Formula; Symmetry; System; Method; Remark; Result
BaAl4O7; C2/c, #15; substitutional manganese on the aluminum site; ML-HSE06 hybrid DFT; further charges may be stable; (0/-1) thermodynamic transition level below the conduction band edge 2.49 eV
CaRh4Sn6; I-42m, #121; -; ML-r2SCAN meta-GGA; -; DOS at the Fermi level 0.257 per eV per atom